Approximate values: calculated results with some random noise added.

Approximate HSE predicts the binding energy E_b (energy cost of separating the pair) for E_F = E_v + E_g/2 for an Al substitutional on Ti complexed with the H interstitial in anatase O2Ti (I4_1/amd) to be about 0.16 eV.
Within approximate HSE, the binding energy E_b (energy cost of separating the pair) for Si_Hf^{2-} + Ti_Hf^{2-} ⇌ (Si_Hf-Ti_Hf)^{4-} for Si on the Hf site complexed with a Ti substitutional on Hf in hafnon (HfO4Si) (remark: Si_Hf–Ti_Hf(-4) may not be converged) comes to -0.77 eV.
Estimated binding energy E_b (energy cost of separating the pair) for V_Hf^{-} + H_i^{+} ⇌ (V_Hf-H_i)^{0} for a Hf vacancy complexed with the H interstitial in HfO2 (Pca2_1) (remark: the host may rearrange around v_Hf–H_i(0); the host may rearrange around v_Hf(-1); v_Hf can rearrange into a lower defect) (approximate r²SCAN): about 1.5 eV.
The approximate HSE prediction for the binding energy E_b (energy cost of separating the pair) for In_Hf^{-} + V_O^{2+} ⇌ (In_Hf-V_O)^{+} of an In substitutional on Hf complexed with an O vacancy in m-HfO2 is 1.27 eV.
Property: binding energy E_b (energy cost of separating the pair) for Ta_Hf^{+} + N_i^{3+} ⇌ (Ta_Hf-N_i)^{4+}; system: Ta on Hf's site next to interstitial N in monoclinic HfO2 (P21/c) (remark: Ta_Hf–N_i can rearrange into a lower defect; N_i can rearrange into a lower defect); approximate PBE0 value: -0.01 eV.
Note that the approximate HSE binding energy E_b (energy cost of separating the pair) for E_F = E_v + E_g/2 for Al on Zn's site next to Na on Zn's site in wurtzite ZnO (P63mc) (remark: a level of Na_Zn may be missing) is 0.54 eV.
Density functional theory with approximate HSE puts the binding energy E_b (energy cost of separating the pair) for Ge_Al^{-} + Zn_Al^{-} ⇌ (Ge_Al-Zn_Al)^{2-} for a Ge substitutional on Al complexed with a Zn substitutional on Al in α-Al2O3 at -0.54 eV.
With exchange and correlation described by approximate HSE, the binding energy E_b (energy cost of separating the pair) for n-type limit, E_F = E_c for an Al substitutional on Ga complexed with a F substitutional on O in monoclinic Ga2O3 is about -0.45 eV.
For a Zn substitutional on Cu complexed with an O vacancy in Cu2O (Pn-3m), the binding energy E_b (energy cost of separating the pair) for Zn_Cu^{+} + V_O^{0} ⇌ (Zn_Cu-V_O)^{+} at the approximate HSE level of theory is about 0.8 eV.
The table lists the approximate r²SCAN binding energy E_b (energy cost of separating the pair) for Ge_Ga^{+} + Li_Ga^{0} ⇌ (Ge_Ga-Li_Ga)^{+} for a Ge substitutional on Ga complexed with a Li substitutional on Ga in GaN as 0.6 eV.
Our approximate HSE estimate of the binding energy E_b (energy cost of separating the pair) for n-type limit, E_F = E_c for a Si substitutional on Ga complexed with a Te substitutional on As in CuAu-I ordered In0.5Ga0.5As (P-4m2, an ordered alloy) is about -0.2 eV.
Property: binding energy E_b (energy cost of separating the pair) for Li_Ga^{0} + S_O^{2+} ⇌ (Li_Ga-S_O)^{2+}; system: Li on Ga's site next to S on O's site in β-Ga2O3 (C2/m); approximate HSE value: about 4.18 eV.
Approximate HSE binding energy E_b (energy cost of separating the pair) for p-type limit, E_F = E_v for substitutional B complexed with substitutional In in Si: about 0.04 eV.
Based on approximate HSE, the binding energy E_b (energy cost of separating the pair) for Sn_Hf^{0} + O_i^{2-} ⇌ (Sn_Hf-O_i)^{2-} for Sn on Hf's site next to interstitial O in monoclinic HfO2 (P21/c) is estimated at 0.03 eV.
For a W substitutional on In complexed with a Ga vacancy in GaInO4Zn (P2/m, an ordered alloy) (remark: W_In–v_Ga(0) can rearrange into a lower defect; W_In–v_Ga can rearrange into a lower defect; W_In(+3) may not be converged; v_Ga can rearrange into a lower defect), the approximate r²SCAN binding energy E_b (energy cost of separating the pair) for W_In^{3+} + V_Ga^{3-} ⇌ (W_In-V_Ga)^{0} is 2.9 eV.
For the binding energy E_b (energy cost of separating the pair) for V_O^{+} + V_Si^{4-} ⇌ (V_O-V_Si)^{3-} for an oxygen–silicon divacancy in zircon-type HfO4Si (remark: v_O–v_Si can rearrange into a lower defect; v_Si(-4) may not be converged; v_Si can rearrange into a lower defect), the approximate HSE value is about 3.56 eV.
In the case of substitutional In complexed with substitutional S in Si, the binding energy E_b (energy cost of separating the pair) for In_Si^{-} + S_Si^{2+} ⇌ (In_Si-S_Si)^{+} from approximate HSE is 1.39 eV.
The entry for a S substitutional on P complexed with an In vacancy in InP (remark: S_P–v_In can rearrange into a lower defect; v_In can rearrange into a lower defect) records the approximate HSE binding energy E_b (energy cost of separating the pair) for E_F = E_v + E_g/2 as about 1.2 eV.
